Rough figures, taken from calculations and perturbed at random

α-Al2O3, Ti on Al's site next to interstitial H by approximate HSE06 => distance of the -1/-2 level below the conduction band 1.21 eV
La2O3 in P-3m1, Au migration by the interstitial mechanism, hexagonal, charge -1 by approximate HSE06 (remark: In r2SCAN a form with the displaced host atom further from the guest, or the host further rearranged, lies up to 0.2 eV below the lowest compact form) => kinetic barrier to long-range diffusion (within the (0 0 1) plane) 1.13 eV
Y3Al5O12, K atom at an interstitial site carrying total charge +1, garnet by approximate r2SCAN (remark: 1 of the search's elastic bands or relaxations gave no result, which could hide a lower path) => activation energy for migration (in all three dimensions) 0.99 eV
B1 MgO, one F atom in place of a host O atom as a nearest neighbour of substitutional Ti on the Mg site by approximate HSE06 => stabilization energy of the pair in F_O(+1) + Ti_Mg(+2) → F_O–Ti_Mg(+3) -1.13 eV
HfO2 in Pca21, Si on the Hf site beside Al on the Hf site by approximate HSE06 (remark: the host may rearrange around Al_Hf–Si_Hf(+1); the host may rearrange around Al_Hf–Si_Hf(+2)) => location of ε(+2/+1) above the valence band edge 0.68 eV
diamond, Ge_C-Mg_C complex by approximate HSE06 => binding energy (positive if they attract) (Ge_C(0) + Mg_C(0) → Ge_C–Mg_C(0)) 2.69 eV
α-quartz SiO2 in P3221, substitutional nitrogen on the oxygen sublattice paired with nitrogen replacing an oxygen atom by approximate HSE06 (remark: the host may rearrange around N_O–N_O(0); N_O–N_O(0) may not be converged) => binding energy in the neutral charge state 1.34 eV
zinc-blende CdTe, complex of substitutional P on the Te sublattice and P replacing a Te atom by approximate HSE06 => defect-pair binding energy for P_Te(-1) + P_Te(-1) → P_Te–P_Te(-2) -0.07 eV
zinc-blende GaAs, nearest-neighbor pair of a vacant As site and a Si_Ga substitution by approximate HSE06 (remark: Si_Ga–v_As(-1) can rearrange into a lower defect; Si_Ga–v_As can rearrange into a lower defect; v_As can rearrange into a lower defect) => pair binding energy at total charge -1 0.49 eV
bixbyite In2O3, F on O's site next to a vacancy of O by approximate HSE06 => energy released by the reaction F_O(+1) + v_O(+1) + e⁻ → F_O–v_O(+1) 0.14 eV
wurtzite GaN, nearest-neighbour pair of Zn substituting for Ga and a single N vacancy by approximate HSE06 => binding energy, neutral complex from neutral partners 3.63 eV
monoclinic ZrO2 in P21/c, substitutional Cl on the O sublattice paired with Hf substituting for Zr by approximate HSE06 (remark: Cl_O–Hf_Zr(+3) has rearranged away from the named sites; the host may rearrange around Cl_O–Hf_Zr(+3); the host may rearrange around Cl_O(+3)) => binding energy of the +3 complex 0.24 eV
wurtzite AlN in P63mc, S-on-N substitution paired with the N interstitial at nearest-neighbour distance by approximate HSE06 (remark: the host may rearrange around S_N–N_i(-2)) => 0/-2 ionization level above the VBM 4.24 eV
sinoite (Si2N2O), N-on-O substitution with the B-on-Si substitution as its nearest neighbour by approximate HSE06 => binding energy (positive if they attract) (B_Si(-1) + N_O(0) → B_Si–N_O(-1)) 0.33 eV
bulk 2H-WS2, Cl replacing a S atom by approximate HSE06 => (+1/0) level measured from the valence band maximum 1.16 eV
quartz-type GeO2, P substituting for Ge beside a N atom occupying an O site by approximate HSE06 => binding energy (positive if they attract) (N_O(0) + P_Ge(+1) → N_O–P_Ge(+1)) -0.15 eV